Estimated by a model fitted to DFT

* monoclinic ZrO2, Ba_Zr substitution next to a Ta_Zr substitution: ML-HSE06 energy lowering upon pairing, Ba_Zr(+1) + Ta_Zr(+1) → Ba_Zr–Ta_Zr(+2) 0.07 eV
* alpha-Al2O3 (space group R-3c), F_O-Mn_Al complex: surrogate HSE06 (remark: shallow levels aren't counted) transition level above valence band (0/-1) 6.88 eV
* 4H-SiC, Al substituting for Si directly beside a single Zn atom replacing Si: ML-HSE06 (remark: shallow levels aren't counted) -1/-2 level relative to the VBM 0.86 eV
* rutile GeO2, Cu at a site normally held by Ge as a nearest neighbour of B substituting for Ge: surrogate HSE06 E_B (neutral) 1.1 eV
* C (space group Fd-3m), Zn interstitial carrying total charge 0, diamond-cubic: estimated r2SCAN migration energy 2.67 eV
* wurtzite GaN (space group P63mc), Cd_Ga-O_i pair: estimated HSE06 (remark: shallow levels aren't counted) 0/-1 level, VBM-referenced 1.19 eV
* hexagonal La2O3 (space group P-3m1), Cr at an interstitial site immediately neighbouring the C-on-O substitution: surrogate HSE06 energy lowering upon pairing, C_O(+1) + Cr_i(+1) → C_O–Cr_i(+2) 1.62 eV
* Hf0.5Zr0.5O2 in hafnia's polar orthorhombic form, with Hf and Zr in alternate (001) planes, F_O-In_Hf complex: ML-estimated HSE06 binding energy in the neutral charge state 5.04 eV
* Si2N2O, B interstitial carrying total charge +1, orthorhombic: ML-estimated HSE06 diffusion barrier 1.55 eV
* β-Ga2O3, Sc-on-Ga substitution paired with P on the Ga sublattice at nearest-neighbour distance: estimated HSE06 (remark: shallow levels aren't counted) (+2/0) level measured from the valence band maximum 3.65 eV
* bixbyite Sc2O3, La occupying one Sc site paired with Te on the O sublattice at nearest-neighbour distance: ML-HSE06 (remark: shallow levels aren't counted) E_C − ε(+4/+2) 4.68 eV
* monoclinic HfO2 (space group P21/c), nearest-neighbour pair of one La atom in place of a host Hf atom and one O atom in an interstitial position: estimated HSE06 binding energy (positive if they attract) (La_Hf(0) + O_i(+2) → La_Hf–O_i(+2)) 0.96 eV
* bixbyite In2O3, +3 state of Y atom at an interstitial site: ML-predicted r2SCAN rate-limiting migration barrier 1.77 eV
* α-quartz SiO2, nearest-neighbor pair of a potassium interstitial and interstitial beryllium: ML-predicted HSE06 energy released by the reaction Be_i(0) + K_i(+1) → Be_i–K_i(+1) 0.91 eV
* wurtzite BeO, complex of Si on the O site and a Cl atom at an interstitial site: ML-estimated HSE06 (remark: shallow levels aren't counted) +1/0 level, VBM-referenced 4 eV
* Si3N4 (space group P63/m), interstitial B atom in charge state +3, β-phase: ML-estimated r2SCAN migration barrier 0.56 eV
* InGaZnO4 (space group P2/m), Mg replacing a Zn atom beside Lu substituting for In, an ordered alloy: ML-predicted HSE06 binding energy with pair and constituents neutral 0.02 eV
* litharge-type SnO, Y on Sn's site next to interstitial Na: ML-predicted HSE06 binding energy for E_F pinned at the conduction band's bottom -0.27 eV
* rutile TiO2, Fe_i in the +3 charge state: ML-estimated r2SCAN migration energy 1.05 eV
* 2H-AlN, tin at an aluminum site beside carbon replacing a nitrogen atom: estimated HSE06 binding energy for C_N(+3) + Sn_Al(+1) → C_N–Sn_Al(+4) -0.3 eV
* HfSiO4 (space group I41/amd), B_Si-Ge_Hf complex: ML-HSE06 binding energy of the complex formed via B_Si(-1) + Ge_Hf(0) → B_Si–Ge_Hf(-1) 0.23 eV
* diamond-cubic Ge, Al_Ge-Be_i pair: ML-predicted HSE06 association energy for Al_Ge(-1) + Be_i(+2) → Al_Ge–Be_i(+1) 0.87 eV
* zinc-blende CdTe, I_Te-O_i pair: surrogate HSE06 binding energy evaluated at the conduction band's bottom 0.18 eV
* zinc-blende SiGe (space group F-43m), As on Si's site next to Au on Si's site, an ordered alloy: surrogate HSE06 binding energy associated with As_Si(+1) + Au_Si(0) → As_Si–Au_Si(+1) 0.1 eV